| Compound | Space group | Theory | Result |
|---|---|---|---|
| ZnCd2Se3 | C2/m | ML-r²SCAN | high-frequency dielectric constant ε∞ (r2SCAN) 6.57 |
| Y3WO6(SbO3) | Pca21 | ML-HSE | ε∞ 4.26 |
| SrLaSi4N7 | P63mc, No. 186 | ML-r²SCAN | ε∞ 4.85 |
| FrSc5S8 | C2/m | ML-r²SCAN | ε∞ 6.13 |
| Ca2CdIrO6 | R-3, No. 148 | ML-r²SCAN | high-frequency dielectric constant ε∞ (r2SCAN) 6.80 |
| KBaBi | P-62m, No. 189 | ML-HSE | ε∞ 8.3 |
| Ca4V2O9 | P-3c1 | ML-HSE | ε∞ 4.09 |
| BaMoBr4F2 | C2221, No. 20 | ML-r²SCAN | ε∞ 3.93 |